Machine-learning estimates, not calculations

Calculations on a Ba_Zr substitution next to a Mg_Zr substitution in monoclinic ZrO2 with ML-estimated HSE06 (remark: shallow levels aren't counted) yield a 0/-2 charge-state transition energy above the VBM of 1.4 eV.

Calculations on the B_Si-Bi_Si complex in 4H-SiC with ML-predicted HSE06 (remark: shallow levels aren't counted) yield a 0/-2 level relative to the VBM of 2.8 eV.

Calculations on Fe at a site normally held by B and substitutional Mg on the B site on neighbouring sites in hexagonal BN with ML-HSE06 yield a binding energy (positive if they attract) (Fe_B(0) + Mg_B(-1) → Fe_B–Mg_B(-1)) of 0.58 eV.

With surrogate HSE06, we obtain for Lu on Hf's site next to N on O's site in monoclinic HfO2 a binding energy (positive if they attract) (Fermi level at mid-gap) of -0.42 eV.

With surrogate HSE06, we obtain for one B atom in place of a host Ga atom adjacent to one Cu atom in place of a host Ga atom in wurtzite GaN (remark: shallow levels aren't counted) a transition level above valence band (-1/-2) of 1.83 eV.

Calculations on one B atom in place of a host Hf atom directly beside one La atom in place of a host Hf atom in Hf0.5Zr0.5O2 in hafnia's polar orthorhombic form, with Hf and Zr in alternate (001) planes with surrogate HSE06 yield a complex binding energy with E_F at the conduction band's bottom of 0.06 eV.

With ML-HSE06, we obtain for scandium replacing a silicon atom paired with an extra, interstitial lithium atom in α-quartz SiO2 [P3221] (remark: shallow levels aren't counted) a transition level for +1/0 relative to the VBM of 0.57 eV.

Calculations on diffusion of interstitial vanadium in ordered zinc-blende Si0.5Ge0.5 (+2 charge state) with surrogate r²SCAN yield a migration barrier of 1.5 eV.

With estimated HSE06, we obtain for the N vacancy in the first coordination shell of the In-on-Al substitution in wurtzite AlN a binding energy (Fermi level at mid-gap) of 0.83 eV.

Calculations on a nearest-neighbor pair of a N_i interstitial and a Sn atom occupying a Ga site in β-Ga2O3 with ML-HSE06 (remark: shallow levels aren't counted) yield a transition level below conduction band (+1/0) of 1.97 eV.

Calculations on Be substituting for In and one Si atom in place of a host O atom side by side in cubic In2O3 with estimated HSE06 yield a binding energy (positive if they attract) (Be_In(-1) + Si_O(+4) → Be_In–Si_O(+3)) of 3.56 eV.

With ML-HSE06, we obtain for a complex of Ge substituting for Al and the B_Al substitutional defect at nearest-neighbour separation in alpha-Al2O3 [R-3c] an energy gain upon B_Al(+1) + Ge_Al(+1) → B_Al–Ge_Al(+2) of -0.05 eV.

Calculations on Hf atom at an interstitial site with charge +2 in InGaAs2 [P-4m2] (ordered zinc-blende) with ML-HSE06 yield a migration energy of 1.24 eV.

Calculations on the Co_i-Co_i complex in zinc-blende GaP [F-43m] with surrogate HSE06 yield a binding energy (positive if they attract) (Co_i(+1) + Co_i(+1) → Co_i–Co_i(+2)) of -0.15 eV.

Calculations on As on In's site next to Se on P's site in zinc-blende InP with estimated HSE06 yield a pair binding energy at total charge +1 of 0.59 eV.

Calculations on the 1NN complex of P at a site normally held by Zn with one Ni atom in an interstitial position in wurtzite ZnO with ML-HSE06 yield a binding energy (attraction positive) for P_Zn(+1) + Ni_i(0) → P_Zn–Ni_i(+1) of 0.58 eV.